Estimates for ideal, clean interfaces

Task: estimate the estimated r2SCAN+rVV10 result for the tetragonal Zr9S2(001)/β-WP2(010) interface.
Answer: work of separation 4.06 J/m²

Task: estimate the estimated r2SCAN+rVV10 result for the monoclinic Nb2Se3(10-1)/tetragonal VNi3(001) interface.
Answer: work of separation 2.12 J/m²

Q: What does estimated r2SCAN+rVV10 give for the antiperovskite Ti3InN(110)/L21 Co2FeAl(100) interface?
A: The work of separation is 4.57 J/m².

Q: What does estimated r2SCAN+rVV10 give for the tetragonal Ta2Se(001)/hexagonal Nb3Te4(10-10) interface?
A: The work of separation is 0.81 J/m².

Task: estimate the estimated r2SCAN+rVV10 result for the rhombohedral BaGeF6(01-12)/orthorhombic antiperovskite Sr3SiO(010) interface.
Answer: work of separation 1.43 J/m²

Q: What does estimated r2SCAN+rVV10 give for the β′-TaRu(101)/tetragonal MoSi2(001) interface?
A: The work of separation is 4.36 J/m².

Task: estimate the estimated r2SCAN+rVV10 result for the NaTl-type LiGa(100)/hexagonal TaB2(10-12) interface.
Answer: work of separation 2.95 J/m²

Task: estimate the estimated r2SCAN+rVV10 result for the cubic V3Ge(100)/trirutile Bi2MgO6(100) interface (remark: this method failed a lab check: work of separation).
Answer: work of separation 5.89 J/m²

Q: What does estimated r2SCAN+rVV10 give for OsO2(101) covered by Sn(100) (remark: this method has passed no lab check, and failed one on pairs that react)?
A: The work of separation is 1.33 J/m².

Q: What does estimated r2SCAN+rVV10 give for the orthorhombic CrB(111)/fcc Ac(110) interface?
A: The work of separation is 2.63 J/m².

Task: estimate the estimated r2SCAN+rVV10 result for the orthorhombic BaSiO3(001)/orthorhombic PtF4(010) interface.
Answer: work of separation 0.67 J/m²

Q: What does estimated r2SCAN+rVV10 give for the cubic Mo3Ga(110)/cubic Ir(110) interface?
A: The work of separation is 6.65 J/m².